Approximate values from a learned model for known or invented materials (not simulated directly)

Calculations on a (110)-oriented Sr2Cu3O4Cl2 surface (I4/mmm, tetragonal) with ML-r2SCAN meta-GGA yield a surface formation energy of 0.74 J/m².
Calculations on N vacancy hopping in Mo2N (I4_1/amd, tetragonal) (path: the easiest) with ML-r²SCAN on a learned potential's paths yield an activation barrier for hopping of 1.88 eV.
Calculations on the interface of BiAl0.75Sc0.25O3 with PbTiO3 on LaAl0.75Sc0.25Te3(001) with an ML model of a dielectric-dependent hybrid+SOC (remark: this method failed a lab check) yield an Ec(PbTiO3) - Ec(BiAl0.75Sc0.25O3) of -0.14 eV.
Calculations on amorphous hafnium magnesium tantalum aluminum oxide (Hf0.54Mg0.25Ta0.12Al0.09O1.765) with ML-r²SCAN+rVV10 (remark: a learned potential made the glass) yield a mass density ρm of 7.76 g/cm3.